Machine-learning estimates, not calculations

## tetragonal SrTiO3 (I4/mcm), Fe on Ti's site next to Fe on Ti's site
estimated HSE results
pair binding energy for (Fe_Ti-Fe_Ti)^{3+} formed from Fe_Ti^{1+} + Fe_Ti^{1+} + h⁺ (> 0 is attractive): 0.1 eV

## A-lanthanum oxide, Li_i-Cd_La associate
ML-predicted HSE results
pair binding energy for (Cd_La-Li_i)^{1+} formed from Cd_La^{0} + Li_i^{1+} (> 0 is attractive): 0.5 eV

## hafnon (hafnium silicate), Be_i-Mn_Si associate
ML-estimated HSE results
pair binding energy for neutral defects (> 0 is attractive): 5.59 eV

## Cu2O (Pn-3m), C on O's site next to Fe on Cu's site
ML-predicted HSE results
pair binding energy for neutral defects (> 0 is attractive): 1.77 eV

## zincite (zinc oxide), Ca_Zn-Al_Zn associate
ML-estimated HSE results
pair binding energy for neutral defects (> 0 is attractive): 0.07 eV

## monoclinic gallium oxide, Si_Ga-Ag_Ga associate
surrogate HSE results
pair binding energy for (Ag_Ga-Si_Ga)^{2+} formed from Ag_Ga^{1+} + Si_Ga^{1+} (> 0 is attractive): 0.03 eV

## wurtzite aluminum nitride, Co_i-Ge_Al associate
ML-predicted HSE results
pair binding energy for (Ge_Al-Co_i)^{1+} formed from Ge_Al^{1+} + Co_i^{0} (> 0 is attractive): 0.29 eV

## cubic gallium arsenide, V_Ga-Ca_Ga associate
ML-HSE results
pair binding energy for neutral defects (> 0 is attractive): 1.02 eV

## 4H-silicon carbide, K_C-C_Si associate
ML-HSE results
pair binding energy for (C_Si-K_C)^{3-} formed from C_Si^{0} + K_C^{3-} (> 0 is attractive): 1.94 eV

## diamond-cubic Ge (Fd-3m), Hf on Ge's site next to interstitial O
surrogate HSE results
pair binding energy for Fermi energy at the conduction band edge (> 0 is attractive): 0.59 eV

## tetragonal germanium dioxide, N_i-K_Ge associate
ML-HSE results
pair binding energy for (K_Ge-N_i)^{2-} formed from K_Ge^{3-} + N_i^{1+} (> 0 is attractive): 2.12 eV

## baddeleyite (zirconia), Li_i-Ga_O associate
ML-estimated HSE results
pair binding energy for (Ga_O-Li_i)^{4+} formed from Ga_O^{3+} + Li_i^{1+} (> 0 is attractive): -0.1 eV

## alpha-quartz silica (No. 154), Sc_Si-Mg_Si associate
estimated HSE results
pair binding energy for neutral defects (> 0 is attractive): 2.72 eV

## alpha-Al2O3 (R-3c), Be on Al's site next to F on O's site
surrogate HSE results
pair binding energy for (Be_Al-F_O)^{0} formed from Be_Al^{1-} + F_O^{1+} (> 0 is attractive): 1.02 eV

## ordered Hf0.5Zr0.5O2 (No. 7), N_i-Al_Hf associate, chemically ordered alloy
estimated HSE results
pair binding energy for (Al_Hf-N_i)^{0} formed from Al_Hf^{1-} + N_i^{1+} (> 0 is attractive): 1.03 eV

## 2H-tungsten disulfide, Ti_W-Nb_W associate
estimated HSE results
pair binding energy for (Nb_W-Ti_W)^{1-} formed from Nb_W^{1-} + Ti_W^{0} (> 0 is attractive): -0.07 eV

## 2H-WSe2 (P63/mmc), C on Se's site next to Si on W's site
ML-predicted HSE results
pair binding energy for neutral defects (> 0 is attractive): 0.31 eV

## zinc-blende indium phosphide, V_P-Ge_In associate
ML-HSE results
pair binding energy for neutral defects (> 0 is attractive): 0.99 eV

## rutile tin dioxide, Si_Sn-Ga_Sn associate
estimated HSE results
pair binding energy for (Ga_Sn-Si_Sn)^{0} formed from Ga_Sn^{0} + Si_Sn^{0} (> 0 is attractive): 0.59 eV

## c-boron arsenide, N_i-As_B associate
surrogate HSE results
pair binding energy for (As_B-N_i)^{1-} formed from As_B^{0} + N_i^{1-} (> 0 is attractive): 0.6 eV

## monoclinic hafnium oxide, Sc_Hf-Fe_Hf associate
surrogate HSE results
pair binding energy for (Fe_Hf-Sc_Hf)^{0} formed from Fe_Hf^{1+} + Sc_Hf^{1-} (> 0 is attractive): 0.35 eV

## MgO (Fm-3m), S on O's site next to S on O's site
estimated HSE results
pair binding energy for neutral defects (> 0 is attractive): 0.07 eV

## rhombohedral perovskite lanthanum aluminate, V_Al-Fe_La associate
ML-HSE results
pair binding energy for (Fe_La-V_Al)^{3-} formed from Fe_La^{0} + V_Al^{3-} (> 0 is attractive): 0.32 eV

## zinc-blende ZnSe, Sc_Zn-N_Se associate
ML-HSE results
pair binding energy for neutral defects (> 0 is attractive): 3.19 eV

## 2H-MoS2 (P63/mmc), N on S's site next to a vacancy of S
estimated HSE results
pair binding energy for (N_S-V_S)^{1+} formed from N_S^{0} + V_S^{0} + h⁺ (> 0 is attractive): 0.76 eV

## diamond cubic silicon (No. 227), Co_i-Pd_Si associate
ML-estimated HSE results
pair binding energy for Fermi energy at the conduction band edge (> 0 is attractive): 1.17 eV

## zinc-blende ZnS, Cu_i-Cl_S associate
ML-HSE results
pair binding energy for neutral defects (> 0 is attractive): 1.46 eV

## tetragonal tin monoxide, V_Sn-Mo_Sn associate
surrogate HSE results
pair binding energy for (Mo_Sn-V_Sn)^{0} formed from Mo_Sn^{2+} + V_Sn^{2-} (> 0 is attractive): 1.23 eV

## hexagonal gallium nitride, La_Ga-C_N associate
ML-HSE results
pair binding energy for (C_N-La_Ga)^{1-} formed from C_N^{1-} + La_Ga^{0} (> 0 is attractive): -0.35 eV

## cubic yttrium oxide (No. 206), complex formed by the vanadium interstitial and the oxygen self-interstitial
estimated HSE results
pair binding energy for Fermi energy at the conduction band edge (> 0 is attractive): -0.18 eV

## cubic gallium phosphide, F_i-Co_i associate
estimated HSE results
pair binding energy for neutral defects (> 0 is attractive): 2.32 eV

## boron nitride (No. 216), Li_B-F_N associate
ML-estimated HSE results
pair binding energy for (F_N-Li_B)^{1+} formed from F_N^{2+} + Li_B^{1-} (> 0 is attractive): 3.64 eV